LiZnSnMo intermetallic (P2_12_12_1); ML-r2SCANh; magnetization M 0.000 μB per atom
RbSmWSe7 (rubidium samarium tungsten selenide) (P2_1); ML-r2SCAN+rVV10; DOS effective mass m*_DOS (holes) 2.95 m_e